# Surrogate-model predictions

1. Rh3Bi6GaIn2O18 in I-4m2: ML-G0W0 with spin-orbit coupling predicted band gap 1.8 eV
2. SrGa2B2S8 in P4/m, Sb on S's site: ML-r2SCAN+rVV10 with HSE06 band edges (remark: further charges may be stable) transition level above valence band (0/-1) 1.6 eV
3. PtCr(211) slab in I-4: ML-DFT (r2SCAN) surface energy 2.1 J/m²
4. Ru(0001)–monolayer Bi2Se3 interface: ML-r2SCAN+rVV10 unrelaxed work of separation 2.1 J/m²
5. B in Ru at 650 K: ML-DFT (r2SCAN) free energy of segregation to grain boundaries -1.6 eV
6. stack of two Cd2In2Se5 monolayers: ML-r2SCAN+rVV10 (remark: this method failed a lab check) work of separation 0.33 J/m²
7. melt-quenched amorphous germanium-antimony-selenium (6 at.% Ge, 8 at.% Sb and 86 at.% Se): ML-DFT (r2SCAN) (remark: a learned potential made the glass) static dielectric constant 11
8. Cr2VScLiCl12 in Cmc21: ML-r2SCAN+U+rVV10 mean electron mass 7 electron masses
9. AlAs1−xPx (x = 0.625)/Al0.625Ga0.375As0.75Sb0.25 heterojunction on a (001) In0.25Ga0.75As substrate: ML-HSE06+SOC (remark: this method failed a lab check) electron barrier from the first layer into the second 0.6 eV
10. V2Ti(11-20) slab in P63/mmc: ML-DFT (r2SCAN) work function 3.7 eV
11. CuLa2S4 in P21/c: ML-DFT (r2SCAN) mean electron mass 2.4 electron masses
12. MnAs4F18 in P1: ML-r2SCAN+U+rVV10 and HSE06 electronic permittivity 2.1